Estimates, from a fitted model

Columns: ML-estimated shear sound velocity [km/s]; ML-estimated hardness [GPa]; ML-estimated bulk modulus [gigapascals]
K6Gd2Al3I9Cl12 | 1.36 0.90 15
Ag2S0.9Se0.1 | 1.15 0.388 60
AgGdP | 2.39 3.31 80
Ga0.98Sn0.02 | 2.21 2.39 60
Ta3Bi | 2.05 4.82 160
Ba2IrAsO6 | 2.47 8.3 120
GaPd3 | 2.23 2.98 170
La0.743Fe2.87Sb12Ir1.13 | 2.63 4.80 90
InGeSe3 | 1.75 1.71 38
Si2TeC | 2.79 5.4 52
Ti3Fe6SiGe9 | 3.53 8.1 160
Y3Al5Se12 | 2.39 3.29 50
Ba0.92Ru4Sb3.86Sn8.14 | 2.43 4.68 90
SmCa0.98Co0.02Sb | 2.43 3.18 49
V1.12Rh0.0294Ir0.9506As0.9 | 2.61 7.1 190
HfCoSe | 2.58 6.2 130
Zr2AlSi2As | 3.91 7.8 120
Sc3InI | 2.46 3.41 60
Pt6S8Tl | 1.71 3.07 63
RbFeSb | 1.72 2.02 25
Ni4Sb3Sn9 (Im-3) | 2.23 3.73 90
Cs2ScF5 | 1.75 1.34 24
Au2Sn | 1.27 2.14 110
In2Ag14Pt3 | 1.67 2.23 120
Ru0.98Rh0.02 | 3.95 3.27 320
Cu0.34Ag0.66InTe2 | 1.63 1.42 37
Ca2.6Ce1.4Bi3 | 1.97 2.04 44
Eu0.8Ba0.2O | 2.64 5.3 100
Ba2FeGa4GeO11 | 2.83 6.8 110
Sr0.97Ba0.03 | 1.46 0.333 12
Ba2CoSbO6 | 2.97 8.8 130
V5O3 | 4.11 9.2 220